Estimates, from a fitted model

Columns: ML-estimated bandgap [electron-volts]; ML-estimated dielectric constant; ML-estimated formation enthalpy per atom [eV/atom]; ML-estimated thermal conductivity [W/mK]; ML-estimated bulk modulus [gigapascals]
Y$_4$ZnBi$_3$PO$_{10}$, 2.19 19 -2.70 1.48 90
Cu₀.₂Cd₀.₈AlCl₄, 3.77 5.0 -1.57 0.87 15
HfNCl$_{0.8}$Pd$_{0.2}$, 2.23 15 -1.88 5.4 74
Pt0.5Pd0.5S2O8, 1.87 5.8 -1.08 4.85 29
Sb$_2$S$_{0.43}$Se$_{2.57}$, 1.19 90 -0.26 0.85 30
Cd0.5Be0.5Te, 2.50 10 -0.44 3.39 51
Na$_4$Dy$_3$Nb$_3$O$_{14}$, 4.29 19 -3.07 1.95 110
YbMn$_{1.96}$Cd$_{0.04}$Sb$_2$, 0.38 17 -0.54 3.22 42